Neural-network predictions:

Calculations on MgSc2Ti4ZnN2 in #123 with ML-DFT (PBEsol) yield a K0 of 127 GPa.

Calculations on Mg2PtNpO8 in #65 with ML-r2SCAN meta-GGA yield a K0 of 146 GPa.

Calculations on Pd7Pt6P19 in #123 with ML-r2SCAN meta-GGA yield a K0 of 162 GPa.

Calculations on Al2FeSi2As8S20 in #2 with ML-r2SCAN+rVV10 yield a K0 of 21.6 GPa.

Calculations on Y4Mg2Sc4TiCu4Ni in #65 with ML-r2SCAN meta-GGA yield a K0 of 68 GPa.

With ML-r2SCAN meta-GGA, we obtain for ZrPtSi2 in Cmcm a K0 of 170 GPa.

Calculations on Mn3Cu4 in Immm with ML-MS2 yield a K0 of 146 GPa.

Calculations on Mo2Si5 in #139 with ML-r2SCAN meta-GGA yield a K0 of 194 GPa.

With ML-r2SCAN+U, we obtain for CrInOs2S7 in P212121 a K0 of 99 GPa.

Calculations on BeScReN4 in #146 with ML-r2SCAN meta-GGA yield a K0 of 115 GPa.

With ML-r2SCAN meta-GGA, we obtain for Lu2TiO5 in C2/c a K0 of 155 GPa.

With ML-r2SCAN meta-GGA, we obtain for Y5Ru2Sb in #140 a K0 of 69 GPa.

With ML-r2SCAN meta-GGA, we obtain for Mn3Al3Co3B2Pd3Ru3 in #99 a K0 of 190 GPa.

With ML-r2SCAN meta-GGA, we obtain for YSrCu4Ge2 in P-6m2 a K0 of 78 GPa.

With ML-r2SCAN+rVV10, we obtain for Th7Sc3Pt7Au3Pb7In3 in R3m a K0 of 107 GPa.

Calculations on FeHfZrS5 in #129 with ML-r2SCAN+rVV10 yield a K0 of 66 GPa.